ML-HSE06 hybrid DFT gives BeCuNaS₄Sn [#11] a predicted band gap of 1.9 eV.

ML-HSE06 hybrid DFT predicts that BaCdS₂ [#26] has a predicted band gap of 2.5 eV.

ML-GW (G0W0 from r2SCAN) predicts that RuC4O4 [Ibam] has a predicted band gap of 3.8 eV.

ML-HSE06 hybrid DFT gives Cs10In8Si5B12S45 [C2] a predicted band gap of 3.4 eV.

ML-HSE06 hybrid DFT predicts that Br₆Cs₂ErIn [#87] (remark: 4f levels left out) has a predicted band gap of 3.8 eV.

ML-HSEsol predicts that BeGeLi₂Se₄ [#31] has a predicted band gap of 2.4 eV.

ML-HSE06 hybrid DFT predicts that KH2ScB2S6 [P-3] has a predicted band gap of 3.3 eV.

ML-HSE06 hybrid DFT gives BaCu₄La₄Pb₃S₁₂ [#15] a predicted band gap of 2.3 eV.

ML-HSE06 hybrid DFT gives cesium yttrium diphosphate [#2] a predicted band gap of 7.1 eV.

ML-DD-r2SCANH with spin-orbit coupling predicts that Lu₃O₂₀Sc₄Ti₄Y [#55] has a predicted band gap of 5.3 eV.

ML-HSEsol predicts that Ba₅Sb₄ [#64] has a predicted band gap of 0.7 eV.

ML-HSE06 hybrid DFT predicts that BaEr₄O₁₇Si₅ [#139] (remark: 4f levels left out) has a predicted band gap of 6.5 eV.